Estimates, from a fitted model

# ML-estimated ionization energy [eV]; ML-estimated band gap [electron volts]; ML-estimated formation enthalpy [eV/atom]; ML-estimated elastic modulus E [GPa]
Ba0.97Nd0.03SnO3 is 6.70, 3.5, -2.61, 240
CuHg0.8Zn0.2C4S4N4 is 6.52, 2.5, 0.24, 18.0
Pb0.4Co0.6Cl2 is 7.15, 3.7, -1.13, 27.4
GeCl2 (germanium(II) chloride) is 7.17, 4.1, -0.91, 22.8
ZrS0.09Se1.91 is 6.24, 1.1, -1.52, 57
BaZnSeF is 4.80, 2.8, -2.40, 69
Ba7H12Cl2 is 4.72, 3.6, -0.98, 45.7
In2Se5 is 5.96, 1.6, -0.43, 32.6
GeTe0.96Se0.04 is 4.82, 0.66, -0.22, 53
Sr2Mg7Si3As6P4 is 4.87, 1.5, -0.74, 83
CH5N2GeI3 is 5.56, 1.8, -0.29, 14.5
Zn1.7Sn0.3N2 is 5.55, 1.6, -0.08, 186
BaAgSeF is 4.82, 2.5, -2.23, 66
CaZn5As2P2 is 4.78, 1.1, -0.56, 102
MgAgSF is 6.31, 2.9, -1.79, 84
Na3In3As4 is 4.17, 0.9, -0.44, 44.3
Ni3PdSe4O13 is 7.56, 2.8, -1.01, 88
AsSeI2F6 is 7.76, 2.6, -1.45, 15.7
EuMgTeF is 3.93, 1.7, -2.41, 64
Au1.7Ag0.3SnSe3 (#9) is 5.86, 0.8, -0.21, 30.7
Li0.22Cu1.78SnS3 is 5.45, 1.0, -0.50, 64
Ga0.4Y1.6Se3 is 5.99, 2.0, -1.84, 72
ZrTe2As2S3 is 5.55, 1.0, -0.61, 40.1
Sr2LiCl3CN2 is 6.73, 5.2, -1.74, 43.0
K5In3SnSb6 is 3.87, 0.71, -0.42, 27.0
MgSnP2 is 5.72, 1.9, -0.42, 74
InTe0.7425S0.2475 (#140) is 5.01, 0.45, -0.44, 42.0
BaSr2As2 is 3.38, 1.6, -1.28, 46.4
Ba4HfN4 is 2.35, 1.5, -1.08, 60
Lu3I11Ge is 6.50, 3.0, -1.22, 21.0
Mg2H11N5 is 5.80, 5.0, -0.44, 43.5
SnH5CN2Cl3 (#221) is 6.81, 3.4, -0.48, 15.4